Q: What does ML-DFT (r2SCAN) give for a-HfO2 with a crystalline ReTc overlayer, interfacial oxygen 7 nm⁻² (remark: a learned potential made the glass)?
A: The unrelaxed work of adhesion is 2.18 J m⁻².

Q: What does ML-DFT (r2SCAN) give for a-ZrO2 with a ScZr overlayer (remark: a learned potential made the glass)?
A: The unrelaxed work of adhesion is 4.60 J m⁻².

Q: What does ML-DFT (r2SCAN) give for a-Al2O3 with a PtSr overlayer (remark: a learned potential made the glass)?
A: The unrelaxed work of adhesion is 1.75 J m⁻².

Q: What does ML-DFT (r2SCAN) give for a-HfO2 with a RuTa overlayer (remark: a learned potential made the glass)?
A: The unrelaxed work of adhesion is 3.06 J m⁻².

Task: estimate the ML-DFT (r2SCAN) result for a-SiO2 with an OsZr overlayer (remark: a learned potential made the glass).
Answer: unrelaxed work of adhesion 2.28 J m⁻²

Q: What does ML-DFT (r2SCAN) give for a-HfO2 with a crystalline W3MoN4 overlayer (remark: a learned potential made the glass)?
A: The unrelaxed work of adhesion is 1.74 J m⁻².

Task: estimate the ML-DFT (r2SCAN) result for CrY3 on amorphous Al2O3 (remark: a learned potential made the glass).
Answer: unrelaxed work of adhesion 3.85 J m⁻²

Task: estimate the ML-DFT (r2SCAN) result for a-HfO2 with a Ru3Mo overlayer, interfacial oxygen 4.5 nm⁻² (remark: a learned potential made the glass).
Answer: unrelaxed work of adhesion 2.52 J m⁻²

Q: What does ML-DFT (r2SCAN) give for crystalline VN on amorphous SiO2 (remark: a learned potential made the glass)?
A: The unrelaxed work of adhesion is 0.75 J m⁻².

Q: What does ML-DFT (r2SCAN) give for a-SiO2 with a Ta3Co overlayer (remark: a learned potential made the glass)?
A: The unrelaxed work of adhesion is 2.27 J m⁻².

Q: What does ML-DFT (r2SCAN) give for a-HfO2 with an Y3Os overlayer, interfacial oxygen 7 nm⁻² (remark: a learned potential made the glass)?
A: The unrelaxed work of adhesion is 3.41 J m⁻².

Task: estimate the ML-DFT (r2SCAN) result for La3Ru on amorphous SiO2 (remark: a learned potential made the glass).
Answer: unrelaxed work of adhesion 2.50 J m⁻²

Task: estimate the ML-DFT (r2SCAN) result for a-Al2O3 with a Ba3Ni overlayer (remark: a learned potential made the glass).
Answer: unrelaxed work of adhesion 2.21 J m⁻²

Task: estimate the ML-DFT (r2SCAN) result for a-Al2O3 with a largely disordered Ni3Y overlayer (remark: a learned potential made the glass).
Answer: unrelaxed work of adhesion 3.37 J m⁻²

Q: What does ML-DFT (r2SCAN) give for a-HfO2 with a ZrCu overlayer (remark: a learned potential made the glass)?
A: The unrelaxed work of adhesion is 3.27 J m⁻².

Q: What does ML-DFT (r2SCAN) give for a-Al2O3 with a crystalline Nb3WC4 overlayer (remark: a learned potential made the glass)?
A: The unrelaxed work of adhesion is 1.13 J m⁻².

Q: What does ML-DFT (r2SCAN) give for a-ZrO2 with a crystalline AlZr overlayer (remark: a learned potential made the glass)?
A: The unrelaxed work of adhesion is 3.43 J m⁻².

Task: estimate the ML-DFT (r2SCAN) result for a-SiO2 with a crystalline Hf3W overlayer (remark: a learned potential made the glass).
Answer: unrelaxed work of adhesion 3.38 J m⁻²

Task: estimate the ML-DFT (r2SCAN) result for VIn on amorphous ZrO2 (remark: a learned potential made the glass).
Answer: unrelaxed work of adhesion 0.88 J m⁻²

Task: estimate the ML-DFT (r2SCAN) result for a-ZrO2 with a largely disordered BaW overlayer (remark: a learned potential made the glass).
Answer: unrelaxed work of adhesion 3.09 J m⁻²

Q: What does ML-DFT (r2SCAN) give for Hf3Ag on amorphous Al2O3 (remark: a learned potential made the glass)?
A: The unrelaxed work of adhesion is 2.75 J m⁻².

Task: estimate the ML-DFT (r2SCAN) result for a-HfO2 with a crystalline W3Y overlayer (remark: a learned potential made the glass).
Answer: unrelaxed work of adhesion 3.68 J m⁻²

Task: estimate the ML-DFT (r2SCAN) result for FeGa on amorphous HfO2 (remark: a learned potential made the glass).
Answer: unrelaxed work of adhesion 0.89 J m⁻²

Task: estimate the ML-DFT (r2SCAN) result for a-HfO2 with a HfCr overlayer (remark: a learned potential made the glass).
Answer: unrelaxed work of adhesion 3.68 J m⁻²